Neural-network predictions for real and hypothetical materials (not calculations)

ML-r2SCAN+rVV10 with HSE06 band edges predicts that monolayer α-In2Se3 (tetrahedral In down) on Co(0001) (remark: this method failed a lab check) has an electron Schottky barrier of 0.14 eV.
ML-r2SCAN+rVV10 with HSE06 band edges predicts that the VTe₂/monolayer InSe contact (remark: this method failed a lab check) has an electron Schottky barrier of 0.78 eV.